Machine-learning estimates, not calculations

Pnnm Zr2Se(010) on I41/amd Sn(101) by ML-r2SCAN+rVV10 => separation work 2.17 J m⁻²
Ca2SiO4(010) (Pnma)/Ge2ON2(100) (Cmc21) stack by ML-r2SCAN+rVV10 => separation work 2.76 J m⁻²
Pbcn Mo2C(101) on R3m InSe(0001) by ML-r2SCAN+rVV10 (remark: this method failed a lab check: work of separation) => separation work 1.47 J m⁻²
Sn(101) (I41/amd)/ThIr5(10-10) (P6/mmm) stack by ML-r2SCAN+rVV10 => separation work 3.09 J m⁻²
La(0001) (P63/mmc)/B6P(10-11) (R-3m) stack by ML-r2SCAN+rVV10 (remark: this method failed a lab check: work of separation) => separation work 3.59 J m⁻²
Sb2TeSe2(0001) (R3m)/SiO2(001) (P41212) stack by ML-r2SCAN+rVV10 => separation work 0.65 J m⁻²
GdScO3(001) (Pnma)/Sb2S3(100) (Pnma) stack by ML-r2SCAN+rVV10 => separation work 0.6 J m⁻²
K(110) on rock salt-type VN(001) by ML-r2SCAN+rVV10 (remark: this method has passed no lab check, and failed one on pairs that react) => ideal work of separation (W_sep) 0.66 J m⁻²
Cu3NbSe4(100) (P-43m)/BaSnO3(100) (Pm-3m) stack by ML-r2SCAN+rVV10 => separation work 0.89 J m⁻²
P6/mmm BaAg5(11-21) on Fm-3m Pt(111) by ML-r2SCAN+rVV10 => separation work 2.89 J m⁻²
NbSi2(0001) (P6222)/PbTiO3(100) (P4mm) stack by ML-r2SCAN+rVV10 (remark: this method failed a lab check: work of separation) => separation work 1.64 J m⁻²
Pm-3m TmAu(100) on I4/mcm Fe2B(001) by ML-r2SCAN+rVV10 => separation work 4.19 J m⁻²
TeO2(110) (P41212)/AgCuS(001) (Cmcm) stack by ML-r2SCAN+rVV10 => separation work 0.8 J m⁻²
LuS(100) (Fm-3m)/AlGaN2(100) (Pmc21) [wurtzite (11-20)] stack by ML-r2SCAN+rVV10 (remark: this method failed a lab check: work of separation) => separation work 2.34 J m⁻²
NbB(010) (Cmcm)/Y6WO12(01-12) (R-3) stack by ML-r2SCAN+rVV10 (remark: this method failed a lab check: work of separation) => separation work 2.04 J m⁻²
Fm-3m VH2(111) on Pm-3m YZn(100) by ML-r2SCAN+rVV10 => separation work 2.48 J m⁻²